Rough figures, taken from calculations and perturbed at random

approximate hybrid DFT (HSE06) gives the yttrium-tantalum pair (Y_Zr–Ta_Zr) in monoclinic ZrO2 (space group #14) a transition level above valence band (+1/0) of 0.5 eV.